| crystal | symmetry | system | theory | remark | result |
|---|---|---|---|---|---|
| Fr2LuAgF6 (francium lutetium silver fluoride) | Fm-3m | (110) facet | ML-r²SCAN+rVV10 | - | surface energy γ 0.5 J m⁻² |
| amorphous Zr46Al34Si20 oxynitride with 17% N | - | - | ML-r²SCAN+rVV10 | a learned potential made the glass | density (d) 4.2 g/cm3 |
| a-Si14As18Se68 (at.%) | - | - | ML-r²SCAN with HSE06's shift | a learned potential made the glass; this method failed a lab check | estimated Tauc gap 1.8 eV |
| amorphous Si55B37Sr8 oxynitride with 25% N | - | - | ML-r²SCAN with HSE06's shift | a learned potential made the glass; this method failed a lab check | estimated Tauc gap 5.6 eV |
| Sr2FeNi3Ge4 (strontium iron nickel germanide) | P-4m2 | - | ML-r²SCAN | - | B0 88 GPa |
| Ca (111) on an α-MoB-structured MoB (112) substrate | - | - | ML-r²SCAN+rVV10 | this method failed a lab check | interfacial cleavage energy 2.4 J m⁻² |
| ScRh3B2 (scandium rhodium boride) | P6/mmm | neutral Sc vacancy defect, Sc-rich conditions | ML-r²SCAN | - | ΔEf 3.1 eV |
| a-(ZnO)0.509(SnO2)0.335(Bi2O3)0.156 | - | - | ML-r²SCAN+rVV10 | a learned potential made the glass | elastic modulus 81 GPa |
| CdZnS2 (cadmium zinc sulfide) | I-42d | (101) facet, from the bulk band edges | ML-r²SCAN+rVV10 | - | VBM depth below vacuum 6.4 eV |
| bilayer GaTe | - | - | ML-r²SCAN+rVV10 | this method failed a lab check | reversible work of separation per unit interface area 0.23 J m⁻² |
| BaMg2AsP | P3m1 | - | ML-HSE06 | - | ε∞ 7.5 |
| Mn3AlAs3 (manganese aluminum arsenide) | Cm | (40-3) facet | ML-r²SCAN+rVV10 | - | VBM depth below vacuum 4.9 eV |
| bilayer Nb3SeBr7 | - | - | ML-r²SCAN+rVV10 | this method failed a lab check | reversible work of separation per unit interface area 0.25 J m⁻² |
| LaYMn2Ge2N | Cm | - | ML-r²SCAN | - | plasma frequency 1.5 eV |
| amorphous SiO2–HfO2 dielectric stack incorporating a layer of Ti–Y–O with cation fractions of 50% Ti and 50% Y | - | - | ML-r²SCAN | a learned potential made the glass; this method failed a lab check; the HfO2 is largely crystalline | threshold voltage shift -0.18 V |
| ZrPtGe (001) [Pnma] contact on Sr3V2O8 (0001) [R-3m] | - | - | ML-r²SCAN+rVV10 with HSE06 band edges | this method failed a lab check | Schottky barrier height for electrons 0.6 eV |
| In3SbTe2 | P3m1 | - | ML-r²SCAN+rVV10 | - | B0 29 GPa |
| TiRuNb3Te2Se6 | P63/mmc | - | ML-GGA-PBEsol | - | shear modulus of elasticity 55 GPa |
| ScIn3 on Si(111) | - | - | ML-r²SCAN with HSE06 band edges | this method failed a lab check | Schottky barrier height for electrons 0.3 eV |
| Fm-3m PrN(100) on Fm-3m Mg2Ge(110) | - | - | ML-r²SCAN+rVV10 with HSE06 band edges | 4f levels left out | valence band offset of PrN with respect to Mg2Ge -0.8 eV |
| intermetallic Co3CdPt2 | R32 | - | ML-r²SCAN | - | shear modulus of elasticity 59 GPa |
| TaRaAs (tantalum radium arsenide) | Pnma | (101) facet | ML-r²SCAN | - | work function φ 2.2 eV |
| Si–Si1−xGex (x = 0.0625) heterointerface grown on Si0.25Ge0.75(001) | - | - | ML-HSE06 with spin–orbit coupling | this method failed a lab check | valence band offset of Si with respect to Si0.9375Ge0.0625 0.0 eV |
| a-Ge23Sb30Te27Se20 (at.%) | - | - | ML-r²SCAN+rVV10 | a learned potential made the glass | formation energy per atom 0.0 eV atom⁻¹ |